Machine-learning estimates, not calculations

Calculations on a Hf3Si2 (110) (P4/mbm)/InBi (102) (P4/nmm) stack with estimated r²SCAN+rVV10 yield an ideal work of separation of 2.43 J/m².
Calculations on a LiZnN (110) (F-43m)/CeO2 (110) (Fm-3m) stack with estimated r²SCAN+rVV10 yield an ideal work of separation of 1.68 J/m².
Calculations on a ScB12 (100) (Fm-3m)/LaRh2 (100) (Fd-3m) stack with estimated r²SCAN+rVV10 yield an ideal work of separation of 3.63 J/m².
With estimated r²SCAN+rVV10, we obtain for a Pd2Si (11-21) (P-62m)/Ti3Al (10-10) (P63/mmc) stack an ideal work of separation of 3.86 J/m².
With estimated r²SCAN+rVV10, we obtain for a W (110) (Im-3m)/ZrSiO4 (110) (I41/amd) stack (remark: this method failed a lab check: work of separation) an ideal work of separation of 1.46 J/m².
Calculations on P6/mmm TiB2(0001) on R-3 MnTiO3(0001) with estimated r²SCAN+rVV10 (remark: this method failed a lab check: work of separation) yield an ideal work of separation of 3.45 J/m².
Calculations on a Ni3Si (100) (Pm-3m)/SnSe2 (0001) (P-3m1) stack with estimated r²SCAN+rVV10 (remark: this method failed a lab check: work of separation) yield an ideal work of separation of 3.01 J/m².
With estimated r²SCAN+rVV10, we obtain for a Cs (110) (Im-3m)/MoSi2 (001) (I4/mmm) stack an ideal work of separation of 0.99 J/m².
With estimated r²SCAN+rVV10, we obtain for a TbHg (100) (Pm-3m)/BN (110) (F-43m) stack (remark: this method failed a lab check: work of separation) an ideal work of separation of 2.28 J/m².
With estimated r²SCAN+rVV10, we obtain for Sr (001) on a wolframite-structured InTaO4 (−111) substrate (remark: this method failed a lab check: a work of adhesion's change between two substrates) an ideal work of separation of 2.42 J/m².
With estimated r²SCAN+rVV10, we obtain for Pm-3m TiRe(111) on Im-3m W(111) an ideal work of separation of 8.57 J/m².
With estimated r²SCAN+rVV10, we obtain for P42/mnm TaO2(100) on R-3m PtCoO2(0001) an ideal work of separation of 3.92 J/m².
With estimated r²SCAN+rVV10, we obtain for F-43m CdS(110) on Fm-3m Na2Se(111) an ideal work of separation of 0.43 J/m².
With estimated r²SCAN+rVV10, we obtain for Pb (001) on a rock salt-structured NbC (110) substrate (remark: this method has passed no lab check, and failed one on pairs that react) an ideal work of separation of 1.86 J/m².
With estimated r²SCAN+rVV10, we obtain for a Pt (111) (Fm-3m)/GaN (10-10) (P63mc) stack (remark: this method failed a lab check: work of separation) an ideal work of separation of 2.49 J/m².
Calculations on a Pd13Te3 (111) (Fd-3m)/SiC2N4 (111) (Pn-3m) stack with estimated r²SCAN+rVV10 (remark: this method failed a lab check: work of separation) yield an ideal work of separation of 1.31 J/m².
With estimated r²SCAN+rVV10, we obtain for an AuSn4 (010) (Ccce)/Ti3SiC2 (0001) (P63/mmc) stack an ideal work of separation of 3.45 J/m².
With estimated r²SCAN+rVV10, we obtain for a TaN (10-11) (P-62m)/TiRe (110) (Pm-3m) stack an ideal work of separation of 4.29 J/m².
Calculations on I4/mmm WSi2(001) on P-6m2 WN(0001) with estimated r²SCAN+rVV10 yield an ideal work of separation of 4.86 J/m².
With estimated r²SCAN+rVV10, we obtain for a KBr (110) (Fm-3m)/K2Pt (110) (Fm-3m) stack an ideal work of separation of 0.41 J/m².
With estimated r²SCAN+rVV10, we obtain for Fm-3m TaN(100) on P6/mmm LaGa2(10-12) an ideal work of separation of 1.71 J/m².
Calculations on Fm-3m NbN(100) on Fm-3m Co(100) with estimated r²SCAN+rVV10 yield an ideal work of separation of 2.54 J/m².
Calculations on a TiAl3 (101) (I4/mmm)/TiO2 (101) (P42/mnm) stack with estimated r²SCAN+rVV10 (remark: this method failed a lab check: work of separation) yield an ideal work of separation of 2.46 J/m².
With estimated r²SCAN+rVV10, we obtain for a Ru (0001) (P63/mmc)/Nb2GaC (10-10) (P63/mmc) stack an ideal work of separation of 2.91 J/m².
With estimated r²SCAN+rVV10, we obtain for a TaNi2 (001) (I4/mmm)/Cu2HgSiTe4 (103) (I-42m) stack (remark: this method failed a lab check: work of separation) an ideal work of separation of 2.74 J/m².
Calculations on a Zr3Si (100) (P42/n)/TiO2 (112) (I41/amd) stack with estimated r²SCAN+rVV10 (remark: this method failed a lab check: work of separation) yield an ideal work of separation of 2.27 J/m².
Calculations on Al3Sc (111) on a C40-structured VSi2 (0001) substrate with estimated r²SCAN+rVV10 (remark: this method has passed no lab check, and failed one on pairs that react) yield an ideal work of separation of 2.85 J/m².
Calculations on a TbTe (100) (Fm-3m)/VP (10-10) (P63/mmc) stack with estimated r²SCAN+rVV10 yield an ideal work of separation of 1.34 J/m².
With estimated r²SCAN+rVV10, we obtain for a RuB2 (001) (Pmmn)/NiSi2 (110) (Fm-3m) stack an ideal work of separation of 3.14 J/m².
Calculations on a LaCuO3 (01-12) (R-3c)/Ru5Si3 (010) (Pbam) stack with estimated r²SCAN+rVV10 yield an ideal work of separation of 3.98 J/m².
Calculations on a MoSi2 (001) (I4/mmm)/Te2SO7 (010) (Pmn21) stack with estimated r²SCAN+rVV10 (remark: this method failed a lab check: work of separation) yield an ideal work of separation of 1.01 J/m².
With estimated r²SCAN+rVV10, we obtain for a TaSb2 (001) (C2/m)/NbRu (101) (P4/mmm) stack an ideal work of separation of 3.81 J/m².